Surrogate-model predictions

formula & functional & remark & work of interfacial separation [J/m2] \\
\hline
tetragonal Nb3Si(100)/cubic Pb(100) & surrogate r²SCAN+rVV10 & - & 2.12 \\
Pm-3m Ti3InN(100) on Pmn21 AgCd2GaS4(100) & surrogate r²SCAN+rVV10 & this method failed a lab check: work of separation & 2.01 \\
Pa-3 PdSb2(100) on Fm-3m PaAs(100) & surrogate r²SCAN+rVV10 & - & 1.42 \\
P63/mmc La(0001) on R-3m RbHoSe2(10-14) & surrogate r²SCAN+rVV10 & this method failed a lab check: work of separation & 1.11 \\
trigonal TiSe2(0001)/rhombohedral RbLuSe2(10-14) & surrogate r²SCAN+rVV10 & this method failed a lab check: work of separation & 0.38 \\
hexagonal Nb3S4(10-10)/monoclinic ScTaO4(010) & surrogate r²SCAN+rVV10 & this method failed a lab check: work of separation & 1.15 \\
rhombohedral Ti5Al2C3(0001)/cubic TaIr3(100) & surrogate r²SCAN+rVV10 & - & 6.21 \\
cubic BaF2(110)/rhombohedral KHoS2(10-14) & surrogate r²SCAN+rVV10 & - & 0.67 \\